crystal, space group, system, method, remark, result
VSi₂ in contact with GaN(000-1), -, -, ML-DFT (r2SCAN), -, γ_int 1.86 J m-2
LuY electrode on a-ZrO₂, -, -, ML-DFT (r2SCAN), a learned potential made the glass, work per unit area to separate the interface without relaxation 4.98 J m-2
amorphous Si66Sr23Y11 oxide, -, -, ML-DFT (r2SCAN), a learned potential made the glass, estimated band gap Eg including band-tail states 4.51 eV
I4/mcm Co₂B(110) contact to C2/c CaGa₄O₇(100), -, -, ML-r2SCAN+rVV10 with HSE06 band edges, this method failed a lab check, n-type Schottky barrier height 1.33 eV
Li₆ZrRu₂Cl₁₈, "P4/nmm, No. 129", -, ML-r2SCAN+rVV10, -, electron band mass 15.0 m0
NbCr₅, "Cmmm, No. 65", (112) surface, ML-DFT (r2SCAN), -, surface formation energy 2.57 J m-2
Se₆₃Te₃₇ glass, -, -, ML-r2SCAN with HSE06's shift, a learned potential made the glass; this method failed a lab check, estimated optical band gap (Tauc) 0.86 eV
monolayer WSSe (S side down) on V(110), -, -, ML-r2SCAN+rVV10 with HSE06 band edges, this method failed a lab check, n-type Schottky barrier height 0.73 eV